Predictions of a model fitted to DFT

With ML-r²SCAN+rVV10 with HSE06 band edges, we obtain for rhombohedral KLaO₂(101̄4) deposited on cubic BaSnO₃(110) an E_v(KLaO₂) - E_v(BaSnO₃) of 1.83 eV.
With ML-HSE06+SOC, we obtain for the AlP₀.₀₆₂₅As₀.₉₃₇₅/ZnSe interface on a (001) Si₀.₆₈₇₅Ge₀.₃₁₂₅ substrate (remark: this method failed a lab check) an E_v(AlAs₀.₉₃₇₅P₀.₀₆₂₅) - E_v(ZnSe) of 0.44 eV.
Calculations on BaCd₅P₄ [P3̄m1, No. 164] with ML-r²SCAN+rVV10 yield a G of 28.1 GPa.
Calculations on orthorhombic MgSiN₂(010) on cubic Rh(111) with ML-r²SCAN+rVV10 (remark: this method failed a lab check) yield a work of separation (WoS) of 2.77 J/m^2.
With ML-r2SCAN meta-GGA, we obtain for In₂TiZr [I4/mmm, No. 139] a ρ(300 K) of 28.9 μΩ·cm.
Calculations on Ni₂O₆Sr₃ [R3̄c, No. 167] with ML-r²SCAN+U yield a G of 70 GPa.
Calculations on I4/mmm KrF2(101) on P63/mmc MoSe2(0001) with ML-r²SCAN+rVV10 with HSE06 band edges yield an E_v(KrF₂) - E_v(MoSe₂) of -3.89 eV.
With ML-HSE06 hybrid DFT, we obtain for a vacant O site in O₄Se₃ [P2₁/c, No. 14] (remark: further charges may be stable) a trap level E_t − E_v (-1/0) of 2.27 eV.